Learned estimates of DFT results for materials that may not exist:

ML-r²SCAN+rVV10 run on In2SiSe in I-42d, temperature: 300 K finished: tunnelling percent of conductivity = 1.0
ML-r²SCAN+rVV10 run on In2SnS in I-42d, temperature: 300 K finished: tunnelling percent of conductivity = 1.9
ML-r2SCAN run on Ba2CaAl2P4 in C2/m, at 300 K finished: tunnelling percent of conductivity = 3.3
ML-r2SCAN run on Ag2ScInSe4 in P1, temperature: 300 K finished: tunnelling percent of conductivity = 36.2
ML-r²SCAN+U run on NaCaCoWO6 in P21, at 300 K finished: tunnelling percent of conductivity = 10.9
ML-r2SCAN run on Ca2CuFeO3S in P-1, at 300 K finished: tunnelling percent of conductivity = 20.5
ML-r2SCAN run on TbCuO3 in R-3c, temperature: 300 K finished: tunnelling percent of conductivity = 16.8
ML-r2SCAN run on Mg2BeCdS4 in R3, temperature: 300 K finished: tunnelling percent of conductivity = 1.7
ML-r2SCAN run on Ce4Si2O7S3 in I4_1/amd, temperature: 300 K finished: tunnelling percent of conductivity = 26.3
ML-r2SCAN run on Zr3Sb2S5 in I-43m, temperature: 300 K finished: tunnelling percent of conductivity = 9.3
ML-r2SCAN run on NaLa2HO3 in Immm, temperature: 300 K finished: tunnelling percent of conductivity = 7.8
ML-r²SCAN+U run on NiRhTeO6 in P4_2nm, temperature: 300 K finished: tunnelling percent of conductivity = 1.1